crystal & functional & work of separation without relaxation [J/m^2] \\
\hline
Rh(111)/1L phosphorene junction & ML-r2SCAN+rVV10 & 3.84 \\
1T-TaSe2/1L HfSe2 junction & ML-r2SCAN+rVV10 & 0.26 \\
CoSi2(110)/1L ZrNCl junction & ML-r2SCAN+rVV10 & 0.26 \\
NiAl(110)/1L GaSe junction & ML-r2SCAN+rVV10 & 0.32 \\
CoSi2(110)/1L α-In2Se3 (tetrahedral In down) junction & ML-r2SCAN+rVV10 & 0.82 \\
Pb(111)/1L MoSe2 junction & ML-r2SCAN+rVV10 & 0.43 \\
RhTe2/1L SnS junction & ML-r2SCAN+rVV10 & 0.40 \\
1T-TaSe2/1L WSe2 junction & ML-r2SCAN+rVV10 & 0.30 \\
Cu(100)/1L SnSe2 junction & ML-r2SCAN+rVV10 & 3.07 \\
monolayer WSSe (Se side down) on Y(10-10) & ML-r2SCAN+rVV10 & 1.39 \\
Ir(110)/1L h-BN junction & ML-r2SCAN+rVV10 & 1.02 \\
1T-TaSe2/1L SnS2 junction & ML-r2SCAN+rVV10 & 0.24 \\
HfSiS/1L ZrS2 junction & ML-r2SCAN+rVV10 & 0.27 \\
NiSi2(111)/1L antimonene junction & ML-r2SCAN+rVV10 & 0.79 \\
TiS2/1L SnS2 junction & ML-r2SCAN+rVV10 & 0.23 \\
Zn(10-10)/1L GaS junction & ML-r2SCAN+rVV10 & 0.31 \\
Tl(0001)/1L GaS junction & ML-r2SCAN+rVV10 & 0.32 \\
monolayer GeS on Sb(01-12) & ML-r2SCAN+rVV10 & 0.40 \\
Ti3C2Cl2/1L HfS2 junction & ML-r2SCAN+rVV10 & 0.24 \\
Td-WTe2/1L PdSe2 junction & ML-r2SCAN+rVV10 & 0.28 \\
ZrTe2/1L ZrSe3 junction & ML-r2SCAN+rVV10 & 0.28 \\
TaN(110)/1L α-In2Se3 (octahedral In down) junction & ML-r2SCAN+rVV10 & 4.54 \\
Ag(100)/1L WSSe (S side down) junction & ML-r2SCAN+rVV10 & 0.70 \\
Cd(10-10)/1L BiOI junction & ML-r2SCAN+rVV10 & 0.30 \\
Ni(100)/1L PtTe2 junction & ML-r2SCAN+rVV10 & 1.89 \\
Ir(100)/1L ZrS3 junction & ML-r2SCAN+rVV10 & 3.20 \\
Sc(10-10)/1L InSe junction & ML-r2SCAN+rVV10 & 5.88 \\
Nb2CS2/1L SnSe junction & ML-r2SCAN+rVV10 & 0.43 \\
Sn(100)/1L GaS junction & ML-r2SCAN+rVV10 & 0.30 \\
CoSi2(111)/1L ZrS2 junction & ML-r2SCAN+rVV10 & 0.63 \\
Ni(111)/1L WSe2 junction & ML-r2SCAN+rVV10 & 1.07 \\
Ti(0001)/1L ZrSe2 junction & ML-r2SCAN+rVV10 & 2.65 \\